AsGaMgO (P63mc, #186); ML-r2SCAN meta-GGA; ⟨ωph⟩ 261 cm-1